* Sc2Ge4Cu2Ga5 (space group P4/mmm): ML-r2SCAN meta-GGA estimated bandgap energy 0.00 eV
* HfCoPd<sub>2</sub> (space group I4/mmm): ML-r2SCAN meta-GGA estimated bandgap energy 0.00 eV